Estimates, from a fitted model

Columns: ML-estimated melting temperature T_m [kelvins]; ML-estimated bulk modulus [gigapascals]; ML-estimated formation enthalpy [eV/atom]; ML-estimated Debye temperature [K]; ML-estimated thermal conductivity [W/m·K]
MgGeAs2 = 1056 63 -0.34 296 8.4
NaMnO4 [I41/a] = 627 26.2 -1.4 290 2.47
C1 F1 N1 = 194 5.9 -0.33 185 4.28
Co1 Te1 [Pm-3m] = 1257 89 -0.16 266 16.7
B17 Ba2 = 2561 160 -0.38 857 23.7
LiPrP2S6 = 1121 38.5 -1.1 264 0.99
Ge8 Rb2 Se6 Te3 = 777 21.6 -0.42 171 0.56
Ag1 F16 Rb6 Sb3 = 732 23.6 -2.6 191 0.57
NbAlF8 = 637 25.4 -3.4 378 2.32
Cs4OsO4 = 1033 28.2 -1.5 158 0.94
F5 H5 Sr2 = 719 38.7 -2.3 345 2.24
Ag1 Ca1 F3 = 1127 70 -2.9 326 1.54
Br12 Cd1 Pr1 Rb7 = 873 14.0 -2.0 132 0.404
B6 Cd1 O12 Sr2 [R-3] = 1300 61 -2.7 417 2.62
GdP2I9 [Pbca] = 528 11.3 -0.58 111 0.67
C1 Li1 N1 S1 = 554 14.8 -0.39 246 3.89